Pd₅In₃ deposited on InAs (110) by ML-DFT-r2SCAN -> interfacial energy 0.69 J m⁻²
YPd₃ deposited on 4H-SiC (000-1) by ML-r2SCAN with HSE06 band edges (remark: this method failed a lab check) -> electron Schottky barrier 1.48 eV
monolayer GaTe on Os(10-10) by ML-r2SCAN+rVV10 with HSE06 band edges (remark: this method failed a lab check) -> electron Schottky barrier 0.85 eV
Sr₄Te₃S (R-3m), (01-18) slab by ML-r2SCAN+rVV10 -> VBM depth below vacuum 4.54 eV